# Learned estimates of DFT results for materials that may not exist (not simulated directly)

Crystal & Symmetry & Functional & Remark & Result \\
\hline
Au6Hf5Mn & Immm, #71 & ML-r²SCAN & - & states at Fermi level with spin-orbit coupling 0.69 per eV per atom \\
P42/mnm SnO2(100) on C2/c ZnSiO3(100) & - & ML-r2SCAN+rVV10 & - & interface dipole 0.98 eV \\
Co9ScSi2 & I4_1/amd, #141 & ML-r²SCAN & - & resistivity times mean free path along worst axis 21.5 ×10⁻¹⁶ Ω m² \\
Mg4NaP3 & R-3m, #166 & ML-r2SCAN+rVV10 and r2SCAN & - & electron Frohlich coupling 1.01 \\
ordered Ir3In0.5Al0.5 & P4/mmm, #123 & ML-r²SCAN & - & resistivity times mean free path 9.2 ×10⁻¹⁶ Ω m² \\
CrZnLa2 & P4/mmm & ML-r²SCAN & - & resistivity times mean free path 17.9 ×10⁻¹⁶ Ω m² \\
RbCoS2 & P-3m1 & ML-r2SCAN shifted to the HSE06 gap & - & refractive index at 589 nm (across c) 3.31 \\
LiNbO3 & Pm-3m, #221 & ML-HSE & - & birefringence 0.000 \\
GeIn2Te4 & P-3, #147 & ML-r2SCAN + spin-orbit coupling & - & r2SCAN gap with the coupling 0.52 eV \\
NaS & I4/mcm & ML-r2SCAN and r2SCAN+rVV10 & - & highest polar longitudinal frequency 398 cm-1 \\
PbZrAs & I4/mmm & ML-r²SCAN & - & Poisson ratio 0.290 \\
ordered BiBr0.5I0.5 & R-3m, #166 & ML-r2SCAN+rVV10 shifted to the HSE06 gap & - & refractive index at 589 nm (across c) 3.66 \\
MnMoS4 & P-6m2, #187 & ML-r2SCAN+rVV10 & - & hydrostatic bulk modulus 32 GPa \\
Cl7Cs2Sb & Fm-3m, #225 & ML-r2SCAN+rVV10 & - & predicted least direct gap 1.41 eV \\
Ag2Al2Ti & Cmmm, #65 & ML-r²SCAN & - & rms Fermi velocity 5.18 ×10⁵ m/s \\
La3CrO6 & Pnnm & ML-r2SCAN+rVV10 shifted to the HSE06 gap & - & refractive index at 589 nm (along c) 2.12 \\
BaGa5Pd2 & Immm, #71 & ML-r²SCAN & - & Debye temperature 276 K \\
Ge2Nb4O11Te & Pc, #7 & ML-r2SCANh & - & predicted least direct gap 1.89 eV \\
AsO5Sc6 & C2/m, #12 & ML-r2SCAN+rVV10 & - & resistivity times mean free path along best axis 13.5 ×10⁻¹⁶ Ω m² \\
Li2MnS4Sn & Pc, #7 & ML-r²SCAN & - & distance to the next conduction band of its spin 0.02 eV \\
Au2La3Pt7 & R-3m, #166 & ML-r²SCAN & - & elastic constant (C13) 113 GPa \\
CrMg2Mn2O2P2 & I4/mmm, #139 & ML-r²SCAN & - & lead of parallel spins over the best other order -254 meV per magnetic atom \\
K3AsSe3 & P213 & ML-r2SCAN+rVV10 & - & vibrational free energy (100 K) 13.4 meV/atom \\
CuLaPd2 & I4/mmm, #139 & ML-r²SCAN & - & permittivity at 633 nm (ε2) 15.2 \\
Au12InZn3 & P4/mmm & ML-r²SCAN & - & interband ε2 (3 eV) 9.2 \\
Co2Fe5Si2 & Pnnm, #58 & ML-r²SCAN & - & Poisson ratio 0.298 \\
GeRh3Sc2 & P-3m1, #164 & ML-r²SCAN & - & elastic constant (C44) 35.5 GPa \\
BaO6V2 & P-3, #147 & ML-HSE & - & density 4.34 g/cm³ \\
55MgO-45HfO2 glass (mol%) & - & ML-r2SCAN+rVV10 & a learned potential made the glass & mean coordination of the cations 5.52 \\
Co8Ir3Rh4 & P4/mmm & ML-r²SCAN & - & vibrational free energy (298 K) -16 meV/atom \\
Cr2SnY5 & I4/mcm, #140 & ML-r²SCAN & - & states at the Fermi level 0.694 per eV per atom \\
IrSi/N-terminated diamond(111) metal-semiconductor junction & - & ML-r2SCAN with HSE06 band edges & this method failed a lab check & hole barrier 3.92 eV \\